Machine-learning estimates, not calculations

{"compound": "4H-CSi", "space_group": "P6_3mc", "system": "vacancy on the C sublattice complexed with a substitutional I impurity at the Si site (V_C–I_Si)", "method": "surrogate HSE06", "remark": "shallow levels aren't counted", "charge-state transition level (+3/+2) referenced to the VBM [eV]": 0.48}
{"compound": "baddeleyite-type HfO2", "system": "substitutional P impurity at the Hf site complexed with a substitutional Ba impurity at the Hf site (P_Hf–Ba_Hf)", "method": "surrogate HSE06", "remark": "shallow levels aren't counted", "charge-state transition level (-1/-3) referenced to the VBM [eV]": 4.56}
{"compound": "monoclinic O2Zr", "system": "Mn in an interstitial position complexed with a substitutional W impurity at the Zr site (Mn_i–W_Zr)", "method": "ML-estimated HSE06", "remark": "shallow levels aren't counted", "charge-state transition level (-2/-3) referenced to the VBM [eV]": 5.1}
{"compound": "HfO4Zr", "space_group": "Pc", "system": "substitutional Li impurity at the Hf site complexed with a substitutional Ba impurity at the Zr site (Li_Hf–Ba_Zr), an ordered alloy", "method": "ML-estimated HSE06", "remark": "shallow levels aren't counted", "charge-state transition level (-3/-5) referenced to the VBM [eV]": 2.45}
{"compound": "hexagonal GaN", "system": "Co in an interstitial position complexed with a substitutional Mo impurity at the Ga site (Co_i–Mo_Ga)", "method": "ML-estimated HSE06", "remark": "shallow levels aren't counted", "charge-state transition level (+3/+2) referenced to the VBM [eV]": 0.88}
{"compound": "rhombohedral LaAlO3", "space_group": "R-3c", "system": "Ca on La's site next to Si on O's site", "method": "estimated HSE06", "remark": "shallow levels aren't counted", "charge-state transition level (-1/-2) referenced to the VBM [eV]": 3.52}
{"compound": "zinc blende SZn", "space_group": "F-43m", "system": "substitutional Zr impurity at the Zn site complexed with a S-on-Zn antisite defect (Zr_Zn–S_Zn)", "method": "ML-predicted HSE06", "remark": "shallow levels aren't counted", "charge-state transition level (+1/0) referenced to the VBM [eV]": 1.74}